At the ML-HSE level, Rb3Ra2NpSe3S3 (R3, #146) shows an estimated band gap of 1.5 eV.
According to ML-HSE, Co2TaAsO6 (R-3) has an estimated band gap of 3.5 eV.